Rough figures, taken from calculations and perturbed at random

crystal & symmetry & system & functional & remark & result \\
\hline
InGaZnO4 & P2/m & lithium on the zinc site next to substitutional silicon on the gallium sublattice, an ordered alloy & approximate HSE06 & - & binding energy of the complex formed via Li_Zn(0) + Si_Ga(+1) → Li_Zn–Si_Ga(+1) 0.12 eV \\
cubic diamond (C) & - & Ge on the C sublattice as a nearest neighbour of Si on the C sublattice & approximate HSE06 & - & binding energy (positive if they attract) (between neutral defects) -2.55 eV \\
silicon & - & nearest-neighbor pair of substitutional platinum on the silicon sublattice and a Ge_Si substitution & approximate HSE06 & - & equilibrium binding energy at the valence band's top 0.06 eV \\
alpha-quartz SiO2 & P3221 & substitutional P on the Si site with substitutional B on the Si site as its nearest neighbour & approximate HSE06 & the host may rearrange around B_Si–P_Si(-2) & binding energy with the Fermi level at the conduction band's bottom -0.28 eV \\
wurtzite GaN & - & Ga vacancy next to Ca occupying one Ga site & approximate HSE06 & Ca_Ga–v_Ga(+1) can rearrange into a lower defect; the host may rearrange around Ca_Ga–v_Ga(+1); Ca_Ga–v_Ga can rearrange into a lower defect & energy lowering upon pairing, Ca_Ga(0) + v_Ga(+1) → Ca_Ga–v_Ga(+1) 2.15 eV \\
HfZrO4 & Pc & nearest-neighbour pair of substitutional N on the O site and Ta occupying one Hf site, an ordered alloy & approximate HSE06 & - & binding energy (positive if they attract) (N_O(+3) + Ta_Hf(+1) → N_O–Ta_Hf(+4)) -0.68 eV \\
rhombohedral LaAlO3 & R-3c & Sr at a La site next to a vacancy on the La site & approximate HSE06 & - & defect-pair binding energy for Sr_La(-1) + v_La(-2) → Sr_La–v_La(-3) -0.04 eV \\
4H-SiC & - & Al on Si's site next to Si on C's site & approximate HSE06 & - & binding energy evaluated at mid-gap -0.31 eV \\
monoclinic HfO2 & - & N_O-Li_i complex & approximate HSE06 & N_O–Li_i(+5) may not be converged & binding energy (positive if they attract) (N_O(+4) + Li_i(+1) → N_O–Li_i(+5)) -0.72 eV \\
baddeleyite (ZrO2) & - & F_O-F_O pair & approximate HSE06 & - & stabilization energy of the pair in F_O(0) + F_O(0) → F_O–F_O(0) 0.3 eV \\
beta-Si3N4 & - & single Al atom replacing Si and a single Al atom replacing Si side by side & approximate HSE06 & - & binding energy for E_F pinned at the conduction band's bottom -0.74 eV \\